According to ML-r2SCAN meta-GGA, an O3Ra2Sr(001) slab [Immm] (from the bulk band edges) has a valence band maximum below the vacuum level of 3.0 eV.
According to ML-r2SCAN meta-GGA, Sn on ZnTe(110) has an interfacial energy σ of 0.4 J/m².
At the ML-HSE06 hybrid DFT level, SrSc2ZrTe6 [Cmm2] shows an estimated E_g of 0.8 eV.
According to ML-r2SCAN with HSE06's shift, non-crystalline (SnO2)0.494(WO3)0.303(In2O3)0.124(ZnO)0.079 (remark: a learned potential made the glass; this method failed a lab check) has an estimated Tauc gap of 3.5 eV.
According to ML-r2SCAN meta-GGA, Sr7LaIr4Nb4O24 [P1] has an estimated E_g of 0.0 eV.
At the ML-HSE06 with spin–orbit coupling level, the junction between Ga0.0625Al0.9375As and Al0.75Ga0.25As0.5625P0.4375, strained to In0.25Al0.75As (001) (remark: this method failed a lab check) shows a conduction band step from Al0.9375Ga0.0625As to Al0.75Ga0.25As0.5625P0.4375 of -0.1 eV.
According to ML-r2SCAN meta-GGA, Ni2Ge on Si(111) has an interfacial energy σ of 0.1 J/m².
According to ML-r2SCAN meta-GGA, Ti at infinite dilution in Pd has an enthalpy of dissolution of the solute from its elemental form of -3.2 eV.